Estimates, from a fitted model

# ML-estimated volume per atom [Å³]; ML-estimated thermal expansion coefficient [10⁻⁶/K]
AlBa3Sb3: 38.1, 15.2
ErAu2Ge: 19.02, 16.0
La2KPtO6 (P21/c): 14.94, 13.2
LaNa2PSO8: 12.82, 15.9
Nb10Se40Br3: 26.0, 17.5
KW3O9: 13.64, 7.9
LaH2SeO5F: 12.39, 16.6
IAgH4C5Br2O6: 15.19, 26.4
ZnV2Pd3O9: 12.46, 8.3
AgCs2P: 34.5, 34.8
H3C5S5OF2: 14.50, 28.8
NiCuP2O7: 10.67, 8.4
Mo5AlSr3NaO20: 14.29, 13.2
SN2O6Cl4: 18.61, 35.6
Sr0.7La0.3MnO3: 11.54, 10.8
Rb2MgSi3Se8: 28.6, 20.6
ReAgSe2F6 (C2/c): 17.11, 23.0
Y6RuO12: 13.31, 8.9
ZrSrS2O7 (P21/c): 14.05, 13.1
Nb5As4: 17.89, 9.2
SmH3CN3: 10.36, 17.3
Ba4H10BOP2Cl: 16.61, 21.8
Pd11Si8: 14.29, 12.9
Y2B4Rh5: 13.05, 8.7
Co6Al19Sr2: 16.09, 12.8
MgNd2CaSrTe6: 32.2, 15.3
Co2NdCl2: 19.87, 17.6
HgI2N2O12Rb2: 16.09, 31.7
Zr2Cr6Cu9O22: 10.20, 9.1
ScSiPt: 16.27, 11.4
BiSeI0.7Cl0.3: 30.6, 21.8
NdKO2: 17.65, 13.8